# Properties predicted by machine learning

ZrMn2Co4Sn6 [Cmmm] / ML-r2SCAN / bulk modulus B0: 102 GPa
rhombohedral Gd6Tm2TeRh2O18 [R-3] / ML-r2SCAN / εs: 19.3
Ga2SbN [R3m] / ML-r2SCAN / bulk modulus B0: 88 GPa
hexagonal InN (indium nitride) [P6_3mc], H interstitial / ML-r²SCAN with HSE06 band edges (remark: further charges may be stable) / (0/+1) thermodynamic transition level above the valence band edge: 0.63 eV
rhombohedral Ca2Ni5Mg12 intermetallic [R-3m] / ML-r2SCAN / estimated band gap: 0.00 eV
CdVO2(PO4) [P21/c] / ML-r2SCAN / shear modulus: 42.3 GPa
melt-quenched amorphous Ga0.42Ge0.36S0.22 / ML-r²SCAN with HSE06's shift (remark: a learned potential made the glass; this method failed a lab check) / estimated Tauc gap energy ET: 0.81 eV
largely disordered AlZr/amorphous Al2O3, with 7 O/nm² at the interface / ML-r2SCAN (remark: a learned potential made the glass; this method failed a lab check) / effective gate work function φm,eff: 3.47 eV
LiSmO2 [P21/c], (001) surface, from the bulk band edges / ML-r2SCAN (remark: 4f levels left out) / ionization energy: 5.67 eV
monoclinic NiYF5 (nickel yttrium fluoride) [Pc] / ML-r2SCAN / bulk modulus B0: 78 GPa
monoclinic K3Y2ScS6 (potassium yttrium scandium sulfide) [C2] / ML-r2SCAN / average linear thermal expansion coefficient at 300 K: 15.3 ppm/°C
ZnS(110) with a Co2Si overlayer / ML-r2SCAN / interface energy per unit area: 1.75 J/m²
Si in Ni at 600 K / ML-r2SCAN / grain-boundary segregation free energy ΔG_seg: -0.40 eV
amorphous Si62B22La10Sr6 oxide / ML-r²SCAN+rVV10 (remark: a learned potential made the glass) / density ρ: 2.83 g cm⁻³
Cr3C2(001)/BaMoO4(001) interface / ML-r²SCAN+rVV10 with HSE06 band edges (remark: this method failed a lab check) / n-type Schottky barrier height: 0.88 eV
SiGe(001) with an Y5Ge3 overlayer / ML-r2SCAN / interface energy per unit area: 0.19 J/m²